ML estimates for real and hypothetical materials (not first-principles results).

With ML-DFT-r2SCAN, we obtain for GaTi₄P₂As (P-6m2) a density of 5.13 g/cm3.
With ML-DFT-r2SCAN, we obtain for Ga₄RuNi₂Ca (R-3m) an elastic tensor component C44 of 48.4 GPa.
Calculations on Y3Nb2Co (P4/mmm) with ML-DFT-r2SCAN yield a LSPR quality factor −ε′/ε″ (λ = 633 nm) of 0.18.
Calculations on Cd15ReSe8Te8 (C2) with ML-r2SCANh yield a magnetization M of 0.004 μB/atom.